| compound | symmetry | functional | CBM effective mass [m_0] |
|---|---|---|---|
| InAuSe2 | No. 43 | ML-r²SCAN+rVV10 | 0.34 |
| C18H22MgO14 | No. 2 | ML-r²SCAN+rVV10 | 6.7 |
| ordered K0.5Li1.5V4O11 | No. 160 | ML-r²SCAN+U | 3.4 |
| BaBi2S4 | C2/c | ML-DFT (r2SCAN) | 0.68 |
| PbCu2Ta2ScF19 | No. 63 | ML-r²SCAN+rVV10 | 13.4 |
| Ti2GaLiO6 | No. 1 | ML-DFT (r2SCAN) | 3.8 |
| C13H19NO3 | P21 | ML-r²SCAN+rVV10 | 7.8 |
| Pb2PuO5 | C2/m | ML-DFT (r2SCAN) | 7.6 |
| V4ThO12 | No. 60 | ML-DFT (r2SCAN) | 4.7 |
| C2H4O6V2Sn2 | P-6 | ML-r²SCAN+rVV10 | 3.2 |
| AuKH3 | No. 129 | ML-HSE06 with spin-orbit coupling where it matters, over all directions | 0.29 |
| C5H4ClN3O2 | C2/c | ML-r²SCAN+rVV10 | 5.5 |
| ScAgO2 | P63/mmc | ML-DFT (r2SCAN) | 0.70 |
| Ca6N2PCl3 | No. 15 | ML-r²SCAN+rVV10 | 0.65 |
| O11H13N5 | No. 15 | ML-r²SCAN+rVV10 | 15.5 |
| V2MgSrNaF11 | No. 149 | ML-r²SCAN+U | 48 |